Neural-network predictions (not calculations)

With ML-r2SCAN, we obtain for BrH3Mg2 (P-3m1) (T/K = 300) an isotopically pure lattice thermal conductivity of 3 W/(m·K).
Calculations on Nb2SiTe4 (P-1) with ML-r²SCAN+rVV10 yield an isotope-pure κ_ph at T = 300 K, averaged over directions (BTE, r2SCAN) of 14 W/(m·K).
Calculations on Fe4O11Sb2 (P3121) (T/K = 300) with ML-r²SCAN+U yield an isotopically pure lattice thermal conductivity of 3.0 W/(m·K).
Calculations on AsCaP (C2) (T/K = 300) with ML-r2SCAN yield an isotopically pure lattice thermal conductivity of 4 W/(m·K).
Calculations on Bi2Cs2KNa (Ibam) with ML-r²SCAN+rVV10 yield an isotope-pure κ_ph at T = 300 K, averaged over directions (BTE, r2SCAN) of 0.6 W/(m·K).
With ML-r2SCAN, we obtain for BiLiO6Si2 (C2/c) an isotope-pure κ_ph at T = 300 K, averaged over directions (BTE, r2SCAN) of 2.5 W/(m·K).
With ML-r2SCAN, we obtain for YCrOSe2 (C2/m) (at 300 K) an isotopically pure lattice thermal conductivity of 6 W/(m·K).
Calculations on BaCa2Cu4SnSe8 (Cm) (temperature: 300) with ML-r²SCAN+rVV10 yield an isotope-pure κ_ph at T = 300 K, averaged over directions (BTE, r2SCAN) of 0.6 W/(m·K).
Calculations on bismuth selenide iodide (P-3m1) (temperature: 300) with ML-r²SCAN+D4 yield an isotope-pure κ_ph at T = 300 K, averaged over directions (BTE, r2SCAN) of 1.6 W/(m·K).
With ML-r2SCAN, we obtain for AuLa4NaO8 (P-1) (temperature: 300) an isotope-pure κ_ph at T = 300 K, averaged over directions (BTE, r2SCAN) of 4 W/(m·K).
Calculations on BaNd2Te4 (P2/m) with ML-r²SCAN+rVV10 yield an isotope-pure κ_ph at T = 300 K, averaged over directions (BTE, r2SCAN) of 2.5 W/(m·K).
Calculations on CdInSbTe (Pca21) (temperature: 300) with ML-r²SCAN+rVV10 yield an isotope-pure κ_ph at T = 300 K, averaged over directions (BTE, r2SCAN) of 4 W/(m·K).
With ML-r2SCAN, we obtain for Mg19N10P2Te (P63/mmc) (T/K = 300) an isotopically pure lattice thermal conductivity of 4 W/(m·K).
With ML-r2SCAN, we obtain for ZnScRhO4 (Imma) (at 300 K) an isotopically pure lattice thermal conductivity of 25 W/(m·K).
With ML-r2SCAN, we obtain for MgScRhO4 (P4122) (at 300 K) an isotopically pure lattice thermal conductivity of 28 W/(m·K).
With ML-r²SCAN+rVV10, we obtain for InGa3S4 (Cmce) (at 300 K) an isotopically pure lattice thermal conductivity of 12 W/(m·K).
With ML-r²SCAN+rVV10, we obtain for Cs2MnTe3 (P21/c) (temperature: 300) an isotope-pure κ_ph at T = 300 K, averaged over directions (BTE, r2SCAN) of 0.30 W/(m·K).
With ML-r2SCAN, we obtain for In2O5Sr2 (Ima2) (T/K = 300) an isotopically pure lattice thermal conductivity of 2.6 W/(m·K).
Calculations on AsCaFSr (P4/nmm) (T/K = 300) with ML-r2SCAN yield an isotopically pure lattice thermal conductivity of 3 W/(m·K).
Calculations on CdSb2Se2S2 (C2/m) (temperature: 300) with ML-r²SCAN+rVV10 yield an isotope-pure κ_ph at T = 300 K, averaged over directions (BTE, r2SCAN) of 1.7 W/(m·K).
Calculations on In6Se7 (P21/m) (T/K = 300) with ML-r²SCAN+rVV10 yield an isotopically pure lattice thermal conductivity of 0.6 W/(m·K).
Calculations on Ag2Se3SiTeZn (Cm) with ML-r2SCAN yield an isotope-pure κ_ph at T = 300 K, averaged over directions (BTE, r2SCAN) of 0.7 W/(m·K).
With ML-r²SCAN+U, we obtain for Cs3Rb9B4O12 (R-3m) (at 300 K) an isotopically pure lattice thermal conductivity of 0.5 W/(m·K).
Calculations on CdHg4Mg2Te10Zn3 (P4/mmm) with ML-r2SCAN yield an isotope-pure κ_ph at T = 300 K, averaged over directions (BTE, r2SCAN) of 0.9 W/(m·K).